Approximate values from a learned model for materials that may not exist:

ML-r2SCAN+rVV10 gives Ag7Ru10 (R32) a vib. free energy (1000 K) of -418 meV per atom.

ML-r2SCAN and HSE06 predicts that Ca2KIrO6 (Pa-3) has a birefringence Δn of 0.033.

ML-r²SCAN predicts that Co2MgPt2 (Immm) has an imaginary part of the interband dielectric function at 0.75 eV of 41.8.

ML-r2SCAN+rVV10 gives Sb4SiTe7 (P-3m1) an estimated V(dE_g/dV) of 4.83 eV.

ML-r²SCAN gives BO7Se2Sm (P2_1/c) a c-axis hole effective mass of 4.3 m0.

ML-r2SCAN+rVV10 predicts that Os(0001) on GaN(10−10) (wurtzite structure) (remark: this method failed a lab check) has a work of adhesion (lesser of the work of separation and twice the metal surface energy) of 2.44 J m-2.

ML-r2SCAN+rVV10 predicts that a-Si22C43N35 (at.%, 2.998 g/cm3) (remark: a learned potential made the glass) has a mean bond length ⟨d⟩ of 1.616 Å.

ML-r²SCAN gives Ga6In5 (Cmmm) an E_form (SOC) of 0.11 eV atom⁻¹.